Machine-learning estimates, not calculations

Crystal  Space group  System  Functional  Remark  Result
wurtzite GaN  P6₃mc, No. 186  nickel interstitial neighboring a germanium-on-gallium substitution  ML-estimated HSE  -  binding energy (positive if they attract) (Ge_Ga(+1) + Ni_i(+1) → Ge_Ga–Ni_i(+2)) -0.61 eV
hafnium zirconium oxide HfZrO₄  Pc, No. 7  oxygen self-interstitial neighboring a strontium-on-hafnium substitution, ordered mixed crystal  surrogate HSE  -  binding energy (positive if they attract) (Sr_Hf(-2) + O_i(0) → Sr_Hf–O_i(-2)) 0.61 eV
monoclinic HfO2  P21/c  Cu on Hf's site next to Sc on Hf's site  ML-HSE  -  binding energy (positive if they attract) (Cu_Hf(+1) + Sc_Hf(0) → Cu_Hf–Sc_Hf(+1)) 0.76 eV
zinc blende BAs  -  V_B-mediated Zr_B diffusion, singly negative  ML-HSE  -  migration barrier 3.79 eV
4H-SiC  P6₃mc, No. 186  oxygen interstitial neighboring a zinc-on-silicon substitution  ML-predicted HSE  -  binding energy (positive if they attract) (Zn_Si(-1) + O_i(0) → Zn_Si–O_i(-1)) 1.14 eV
wurtzite ZnO  P6₃mc, No. 186  iron interstitial neighboring a beryllium-on-zinc substitution  ML-predicted HSE  shallow levels aren't counted  transition level above valence band (+2/+1) 1.53 eV
c-Si  -  substitutional palladium dopant neighboring a substitutional phosphorus dopant  surrogate HSE  -  binding energy (positive if they attract) (between neutral defects) 1.14 eV
beta-Si₃N₄  P6₃/m, No. 176  sodium interstitial neighboring a carbon interstitial  surrogate HSE  -  binding energy (positive if they attract) (C_i(-2) + Na_i(+1) → C_i–Na_i(-1)) 2.55 eV
bixbyite In2O3  Ia-3  S on O's site next to interstitial Cl  estimated HSE  -  binding energy (positive if they attract) (S_O(+2) + Cl_i(+1) → S_O–Cl_i(+3)) -0.33 eV
garnet Y₃Al₅O₁₂  -  arsenic interstitial migration, net charge +5  surrogate r²SCAN  -  migration barrier 1.74 eV
tetragonal SnO  -  lanthanum interstitial migration, triply positive  ML-estimated r²SCAN  -  migration barrier 1.12 eV
anatase (TiO₂)  -  lithium-on-titanium substitution neighboring a chlorine-on-oxygen substitution  estimated HSE  -  binding energy (positive if they attract) (Fermi level at the host's own trapped hole's level) -0.56 eV
SiGe  F-43m  Ag migration by the interstitial mechanism, ordered zinc-blende, charge 0  ML-r²SCAN  -  migration barrier 0.45 eV
hexagonal La₂O₃  P3̄m1, No. 164  nitrogen-on-oxygen substitution neighboring a germanium-on-lanthanum substitution  estimated HSE  shallow levels aren't counted  transition level above valence band (+4/+3) 1.74 eV
zinc blende ZnTe  -  zirconium-on-zinc substitution neighboring a silicon-on-zinc substitution  surrogate HSE  shallow levels aren't counted  transition level above valence band (+2/0) 1.3 eV
tetragonal SrTiO3  I4/mcm  Zn on Sr's site next to interstitial N  surrogate HSE  shallow levels aren't counted  transition level above valence band (+3/+2) 0.97 eV
ZB GaAs  -  tungsten-on-gallium substitution neighboring a sulfur-on-arsenic substitution  estimated HSE  -  binding energy (positive if they attract) (between neutral defects) 0.89 eV
beta-Ga₂O₃  C2/m, No. 12  molybdenum-on-gallium substitution neighboring a copper-on-gallium substitution  ML-predicted HSE  shallow levels aren't counted  transition level below conduction band (+2/+1) 2.76 eV
h-BN  P63/mmc  B on N's site next to Zr on B's site  ML-HSE  -  binding energy (positive if they attract) (Fermi level at the conduction band's bottom) 0.87 eV
InGaZnO4  P2/m  vacancy of Zn next to interstitial vanadium (V, which isn't a vacancy), an ordered alloy  estimated HSE  shallow levels aren't counted  transition level above valence band (+2/+1) 0.27 eV
cubic Y2O3  Ia-3  Zr on Y's site next to interstitial K  estimated HSE  -  binding energy (positive if they attract) (Fermi level at mid-gap) -0.07 eV
zinc blende CdTe  F4̄3m, No. 216  indium-on-cadmium substitution neighboring a fluorine-on-tellurium substitution  estimated HSE  -  binding energy (positive if they attract) (between neutral defects) 0.85 eV
wurtzite AlN  -  strontium interstitial migration, doubly positive  ML-r²SCAN  -  migration barrier 1.37 eV
fluorite-type CaF₂  -  hafnium interstitial migration, singly positive  surrogate HSE  -  migration barrier 2.01 eV